Estimates from a network trained on simulations for materials that may not exist (not calculations):

Within ML-r²SCAN+rVV10 with HSE06 band edges, Cr on Si's site in Cu2HgSiTe3S (space group Cm) (in the growth that favours it most) (remark: further charges may be stable) is found to have a defect formation energy of the 0 charge state for EF at the valence band edge of 1.35 eV.
Within ML-DFT (r2SCAN), RhS2 (space group Pnma) is found to have a ratio of bulk modulus to shear modulus of 1.86.
Within ML-DFT (r2SCAN), Ca2Zn3GaCu7Ge5 (space group P-4m2) is found to have a real part ε1 of the complex permittivity for 633 nm light of -4.6.
tetragonal MnVCu2GeAu7 (space group P4mm) was studied in ML-DFT (r2SCAN), where its imaginary part of the dielectric constant due to interband transitions at 3 eV equals 11.8.
Within ML-r²SCAN+rVV10, NiAl(110) bonded to TaN(10−11) (ε-TaN structure) (remark: this method failed a lab check) is found to have a Young contact angle θY of 67 deg.
cubic CrPd3 (space group Pm-3m) was studied in ML-DFT (r2SCAN), where its absolute spin polarisation at the Fermi level equals 0.0 %.
The (010) surface of orthorhombic Ra2GeS4 (space group Pnma) was studied in ML-r²SCAN+rVV10, where its mean of the two principal surface stresses (tension positive) equals 0.21 N/m.
Within ML-HSE06 with spin–orbit coupling, a Zn0.5625Cd0.4375S/MgS heterostructure, (001) orientation, at the in-plane lattice constant of Si0.25Ge0.75 is found to have an estimated band gap of MgS of 4.43 eV.
tetragonal Sc2Pt3InGe4 (space group P-4m2) was studied in ML-DFT (r2SCAN), where its interconnect figure of merit ρλ equals 22.2 ×10⁻¹⁶ Ω m².
monoclinic Na3SbSe6 (space group C2/c) was studied in ML-r²SCAN+U+rVV10, where its band gap pressure coefficient equals -32 meV/GPa.
orthorhombic LaNiAlSi (space group Pmma) was studied in ML-DFT (r2SCAN), where its elastic constant C12 equals 61 GPa.
orthorhombic Ca6Zn5NiGe2Au8 (space group Cmc2_1) was studied in ML-DFT (r2SCAN), where its spectral width of the indefinite-permittivity range equals 0.000 eV.